These calculated values have been blurred a little, so none is exact

At the approximate r2SCAN meta-GGA level, Cr migration by the vacancy mechanism in Pt (Fm-3m) (fcc, on Pt's site, paired with a vacancy of Pt) (remark: In r2SCAN the guest polarises the host, so that the supercell has 14 Bohr magnetons at the lowest form, and 8 at the saddle) shows an Em (3D) of 0.9 eV.
At the approximate r2SCAN meta-GGA level, Ti diffusing interstitially in cadmium telluride (F4̄3m) (zinc-blende, +1 charge state, unpaired electrons: 3) (remark: The search reached its limit of time before it had tried every likely hop, so a lower path is likelier than usual) shows an Em (3D) of 1.31 eV.
According to approximate r2SCAN meta-GGA, diffusion of Ga-site Sn via Ga vacancies in gallium oxide (C2/m) (β-phase, -2 charge state) (remark: r2SCAN's barrier changed by -0.33 eV from the smaller supercell to the larger, so it may not be converged in the cell's size) has a migration barrier Em in the [0 1 0] direction of 3.11 eV.
At the approximate r2SCAN meta-GGA level, Ru migration by the interstitial mechanism in HfO2 (Pca21) (polar orthorhombic, charge +2) shows a migration barrier Em in the [0 0 1] direction of 3.66 eV.
At the approximate HSE06 hybrid DFT level, In migration by the interstitial mechanism in SiC (F-43m) (3C, charge +3) shows an Em (3D) of 3.42 eV.
At the approximate r2SCAN meta-GGA level, Cr diffusing interstitially in silicon nitride (P6₃/m) (β-phase, +2 charge state, unpaired electrons: 4) shows a migration barrier Em in the [0 0 1] direction of 0.5 eV.
According to approximate r2SCAN meta-GGA, Ni diffusing interstitially in zinc selenide (F4̄3m) (zinc-blende, neutral) has an Em (3D) of 0.12 eV.
According to approximate r2SCAN meta-GGA, N diffusing interstitially in niobium (Im3̄m) (bcc) has an Em (3D) of 1.15 eV.
At the approximate r2SCAN meta-GGA level, diffusion of Al-site Mg via Al vacancies in aluminum nitride (P6₃mc) (wurtzite, -4 charge state) (remark: The guest and the vacancy have formal charges of one sign, so they may repel, and be kept together only by the definition) shows a migration energy barrier Em parallel to the (0 0 1) plane of 2.37 eV.
According to approximate HSE06 hybrid DFT, Ge diffusing interstitially in yttrium oxide (Ia3̄) (bixbyite, neutral) has an Em (3D) of 0.94 eV.
At the approximate r2SCAN meta-GGA level, diffusion of O-site S via O vacancies in magnesium oxide (Fm3̄m) (rock-salt, +2 charge state) shows an Em (3D) of 2.67 eV.